# Values estimated by a neural network (not simulated directly)

Calculations on NaSr₄LiTc₂N₈ in Pmn2₁ with ML-r²SCAN yield a distance to the next conduction band of 0.04 eV.
With ML-r²SCAN, we obtain for Fr2S2O7 in P-1 a distance to the next conduction band of 1.36 eV.
With ML-r2SCAN+rVV10, we obtain for B2SbSe4 in P4/nnc a distance to the next conduction band of 0.00 eV.
With ML-r2SCAN+rVV10, we obtain for Ba₂ZnAsP in Cmc2₁ a distance to the next conduction band of 0.62 eV.
With ML-r²SCAN, we obtain for K3LaTa2O8 in P-3m1 a distance to the next conduction band of 0.52 eV.
Calculations on SnMn₂O₆ in P-31m with ML-r²SCAN yield a distance to the next conduction band of 0.24 eV.
With ML-r²SCAN, we obtain for Li3In(AsO4)2 in C2/m a distance to the next conduction band of 2.63 eV.
Calculations on Ge₂H₈N₄O₄Te in P-1 with ML-r2SCAN+rVV10 yield a distance to the next conduction band of 0.44 eV.
With ML-r2SCAN+rVV10, we obtain for RbErS₂ in R-3m a distance to the next conduction band of 2.41 eV.
With ML-r2SCAN+rVV10, we obtain for Ba3ScAs3 in Cmce a distance to the next conduction band of 0.08 eV.
With ML-r²SCAN, we obtain for K2La4Ga2N14O15 in P-1 a distance to the next conduction band of 0.04 eV.
With ML-r²SCAN, we obtain for GaAlS₃ in Cc a distance to the next conduction band of 0.39 eV.
Calculations on RbNaZr₂Ge₂O₇ in P-3m1 with ML-r²SCAN yield a distance to the next conduction band of 0.66 eV.
With ML-r²SCAN, we obtain for LiLa₄NaO₈ in Cmmm a distance to the next conduction band of 0.84 eV.
Calculations on Ca3TeO6 in R-3 with ML-r²SCAN yield a distance to the next conduction band of 1.23 eV.
Calculations on Si14N4Cl4F6 in P21/m with ML-r2SCAN+rVV10 yield a distance to the next conduction band of 0.25 eV.
With ML-r2SCAN+rVV10, we obtain for Cu₂HgBe₂O₆ in P1 a distance to the next conduction band of 0.48 eV.
Calculations on C₂H₃AgN₄ in C2/c with ML-r2SCAN+rVV10 yield a distance to the next conduction band of 0.08 eV.
Calculations on Na₂CaCeS₄ in P-1 with ML-r²SCAN yield a distance to the next conduction band of 0.04 eV.
Calculations on PbNd₂Si₂S₈ in P3c1 with ML-r²SCAN yield a distance to the next conduction band of 0.12 eV.
Calculations on Cs₈MgHgF₁₂ in P4/mnc with ML-r2SCAN+rVV10 yield a distance to the next conduction band of 0.79 eV.
Calculations on Sc2Se2S in R-3m with ML-r2SCAN+rVV10 yield a distance to the next conduction band of 1.19 eV.
With ML-r²SCAN, we obtain for YV₃O₉ in C222₁ a distance to the next conduction band of 0.03 eV.
Calculations on BeGaF₅ in C2/c with ML-r²SCAN yield a distance to the next conduction band of 2.85 eV.
Calculations on BaMg(OH)2I2 in Pm with ML-r²SCAN yield a distance to the next conduction band of 0.68 eV.
Calculations on Li2TiSnO2(AsO4)2 in P21/m with ML-r2SCAN+rVV10 yield a distance to the next conduction band of 0.04 eV.
Calculations on C₂₄H₃₀Dy₂O₁₈P₆ in P-1 with ML-r2SCAN+rVV10 yield a distance to the next conduction band of 0.19 eV.
With ML-r2SCAN+rVV10, we obtain for CsRb₉Mg₂Sc₇Cd₇Cl₄₉ in I-42m a distance to the next conduction band of 0.02 eV.
With ML-r2SCAN+rVV10, we obtain for Rb₃Tl₃Zn₃SO₅ in P-1 a distance to the next conduction band of 0.53 eV.
With ML-r2SCAN+rVV10, we obtain for Li₂AgAsSe₇ in Aea2 a distance to the next conduction band of 0.20 eV.
Calculations on C₁₃H₁₈N₂O₂S in P-1 with ML-r2SCAN+rVV10 yield a distance to the next conduction band of 0.09 eV.
With ML-r2SCAN+rVV10, we obtain for K₂Mg₃Te₄ in Cm a distance to the next conduction band of 0.48 eV.